These calculated values have been blurred a little, so none is exact

silicon, nearest-neighbour pair of B occupying one Si site and Au at a site normally held by Si | approximate HSE06 (remark: at or just beyond a band edge in HSE06) | thermodynamic +2/+1 level above the valence band: -0.06 eV
monoclinic HfO2, complex of a C atom occupying an O site and Zr at a Hf site | approximate HSE06 | thermodynamic charge transition level (+1/-2) from the valence band: 3.03 eV